Surrogate-model predictions

ML-estimated HSE06 predicts that C on Hf's site next to K on Hf's site in monoclinic HfO2 (P21/c) has a binding energy (positive if they attract) (C_Hf(0) + K_Hf(0) → C_Hf–K_Hf(0)) of 2.31 eV.

ML-estimated HSE06 gives the (Cl_N + N_i) complex in wurtzite GaN a binding energy (positive if they attract) (Cl_N(+2) + N_i(-1) → Cl_N–N_i(+1)) of 1.62 eV.

ML-HSE06 gives the (As_O + Ge_Al) complex in alpha-Al2O3 (R-3c) a binding energy (positive if they attract) (Fermi level at mid-gap) of 1.66 eV.

ML-estimated HSE06 gives the (Ca_Zr + Mo_Zr) complex in baddeleyite (ZrO2) a binding energy (positive if they attract) (between neutral defects) of 4.5 eV.

ML-predicted HSE06 gives Cd on Si's site next to interstitial K in alpha-quartz SiO2 (P3221) a binding energy (positive if they attract) (Cd_Si(-1) + K_i(+1) → Cd_Si–K_i(0)) of 1.68 eV.

ML-estimated HSE06 gives the (La_Mo + Fe_i) complex in 2H-MoS2 a binding energy (positive if they attract) (Fermi level at mid-gap) of 0.74 eV.

surrogate HSE06 predicts that the (B_Zr + Sr_Hf) complex in HfZrO4 (Pc) (an ordered alloy) has a binding energy (positive if they attract) (Fermi level at the conduction band's bottom) of -0.01 eV.

ML-predicted HSE06 predicts that the (Pd_Si + Te_Si) complex in Si-I has a binding energy (positive if they attract) (Fermi level at the valence band's top) of 0.44 eV.

estimated HSE06 gives the (Be_Si + Ge_Si) complex in beta-Si3N4 a binding energy (positive if they attract) (Be_Si(-2) + Ge_Si(0) → Be_Si–Ge_Si(-2)) of 0.02 eV.

ML-estimated HSE06 gives the (Ga_Zn + P_Zn) complex in zincite (ZnO) a binding energy (positive if they attract) (between neutral defects) of -0.39 eV.

ML-predicted HSE06 predicts that the (In_B + Ti_B) complex in h-BN has a binding energy (positive if they attract) (In_B(0) + Ti_B(+1) → In_B–Ti_B(+1)) of 0.42 eV.

surrogate HSE06 gives Mo on Hf's site next to Re on Hf's site in HfSiO4 (I41/amd) a binding energy (positive if they attract) (Mo_Hf(-2) + Re_Hf(-3) → Mo_Hf–Re_Hf(-5)) of -0.85 eV.